Rough figures, taken from calculations and perturbed at random.

Evaluating the barrier height for electrons going from the bottom layer to the top layer for the BN/SnS vdW heterojunction with approximate r2SCAN+rVV10 with HSE06 band edges gives 1.43 eV.
Evaluating the segregation energy from bulk In0.5Ga0.5As for Mg in place of Ga or In at the interface of In0.5Ga0.5As on InP(001) (1.43×10¹⁴ per cm²) with approximate r2SCAN meta-GGA gives 0.1 eV.
The entry for a-Ti0.50(Si,Ge)0.50/Si0.5Ge0.5 interface model 8 with Sb_Ge in plane 4 (site 3, first shell of 1 Ge and 3 Si) records the approximate r2SCAN (VASP, relaxed, spin orbit: False) electron barrier height shift as -0.9 eV.
We report the approximate HSE06 hybrid DFT trap depth E_c − E_t (0/−1) for the C(S)–O(S) pair in 2H-tungsten disulphide (P63/mmc) (remark: C_S–O_S(0) has its parts in two layers; C_S–O_S(-1) has its parts in two layers) as 0.5 eV.
For a system consisting of interfacial B occupying Al or Ga lattice sites in the AlN/GaN(0001) heterostructure (0.71×10¹⁴ cm⁻²), the approximate r2SCAN meta-GGA segregation energy from bulk AlN is -0.48 eV.
What does approximate r2SCAN+rVV10 with HSE06 band edges give for the n-type Schottky barrier height of Pt(110)/cubic ZnS(110) (remark: this method failed a lab check: a barrier's change between two metals on one substrate)? about 1.45 eV.
The short answer is that the approximate r2SCAN meta-GGA upper limit on E_mig for 3D diffusion for diffusion of the Nb(Hf)-V(Hf) complex in hafnia (P21/c, monoclinic, charge state -3) is about 4.2 eV.
Approximate HSE06 with spin–orbit coupling puts the barrier height for electrons going from the first layer to the second layer for the In0.375Al0.5Ga0.125P/Ga0.625In0.375P interface on GaAs0.5P0.5(001) at 0.56 eV.
With approximate HSE06 hybrid DFT, the trap level E_t − E_v (0/−1) for C on O's site next to a vacancy of O in α-Al2O3 (R-3c) is 4.46 eV.
What does approximate r2SCAN+rVV10 with HSE06 band edges give for the barrier height for holes going from the bottom layer to the top layer of arsenene on InSe (remark: this method failed a lab check: barrier for holes)? about -1.05 eV.
For reference, the approximate HSE06 hybrid DFT pair binding energy (neutral pair from neutral constituents, > 0 is attractive) for the As(Si)–B(Si) pair in alpha-quartz silicon dioxide is about 3.73 eV.
